Wherever a method is named below, the value is a machine-learned estimate of what it would give, not a calculation or measurement. Some random noise has been added.

If you need the relaxed adhesion energy (work per area to split the interface, minimized over which surface keeps the impurity) for In(101) in contact with HfO2(101) (tetragonal zirconia structure) across an interface containing 12.5 silicon atoms per square nanometre (remark: this method failed a lab check: a work of adhesion's change between two substrates), ML-predicted r2SCAN+rVV10 gives about 0.92 J/m².
With the ML-predicted HSE06 functional, the pairwise binding energy for one gallium atom in place of a host W atom with the V_Se defect as its nearest neighbour in WSe2 monolayer (remark: all defects neutral) works out to about 1.40 eV.
Result for the Cr-N pair (Crᵢ–N_Si) in zinc blende Si₀.₅Ge₀.₅ (alloy in an ordered configuration), ML-predicted HSE06 level, pairing energy (isolated defects minus complex) for neutral defects: 2.4 eV.
The ML-predicted HSE06 value of the pairing energy for neutral pair from neutral constituents (positive = bound) for a defect pair of interstitial Pd and a Si substitutional on Ce in ceria (CeO2) (Fm-3m, no. 225) is 3.07 eV.
Turning to an Ag_C-Zr_C pair in carbon (No. 227), the ML-predicted HSE06 binding energy (positive if they attract) (between neutral defects) amounts to about 1.0 eV.
In ML-predicted r2SCAN+rVV10, the film-substrate work of separation (including relaxation, with the impurity remaining on the surface where it is more stable) associated with Ag(001) in contact with HfGeO4(001) (scheelite type) across an interface containing 4.3e14 sulfur atoms per square centimetre (remark: this method failed a lab check: a work of adhesion's change between two substrates) is 0.5 J/m².
Based on ML-predicted HSE06, the complex binding energy for neutral pair from neutral constituents (positive = bound) for the Taᵢ–B_{Ge} complex in zinc-blende GeSi (F-43m, atomically ordered alloy) is estimated at about 1.0 eV.
In the ML-predicted HSE06 description of the S_i defect added to the vacancy-centred S3V cluster in Si-I, the interstitial trapping energy (energy before capture minus energy after, neutral charge states throughout) is about 2.8 eV.
Question: For the Sr(001)/ZrN(110) (rock salt type) interface after the addition of 1.57 ML of oxygen (remark: not checked against measurements), what is the relaxed separation energy per unit area in ML-predicted r2SCAN? Answer: 2.3 J/m².
Note on a pair made of a missing Ga atom and Ga-site Si in 3C-GaP: pair binding energy (positive means attraction) for neutral pair from neutral constituents with ML-predicted HSE06 is 1.8 eV.
In the ML-predicted HSE06 description of the Cr-Pt pair (Cr_i–Pt_Si) in zinc blende SiGe (F-43m, atomically ordered alloy), the binding energy of the complex (neutral defects, energy cost of separating the pair) is 1.6 eV.
The ML-predicted HSE06 result for the E_b (neutral defects, > 0 is attractive) of a Se_Si-Cd_Si pair in silicon-I is 2.6 eV.
Using ML-predicted HSE06, we find that the defect binding energy (pair and separate parts all uncharged, positive means bound) for WS2 monolayer with the germanium-on-W substitution sitting right next to a single silicon atom replacing S is 1.61 eV.
The ML-predicted HSE06 number for the binding energy (neutral pair from neutral constituents, isolated defects minus complex) of an antimony substitutional on silicon complexed with interstitial platinum in zinc-blende SiGe (chemically ordered alloy) is 0.3 eV.
For one molybdenum atom in an interstitial position at an interface site in the Ti3Sb/Si(100) stack (remark: an idealized interface), ML-predicted r2SCAN gives the interfacial dopant segregation energy as about -2.0 eV.
The ML-predicted HSE06 value of the sequential binding energy (energy with which the preformed neutral cluster holds one further neutral interstitial) for interstitial manganese added to the dopant-decorated vacancy Si2V in diamond-cubic Ge (Fd-3m) is about 4.2 eV.
The ML-predicted HSE06 binding energy Eb (positive means attraction) for neutral pair from neutral constituents for a pair made of aluminum on the silicon site and a cobalt interstitial (Al_Si–Co_i) in zinc-blende Si0.5Ge0.5 (F-43m, modeled as an ordered alloy) is about 1.22 eV.
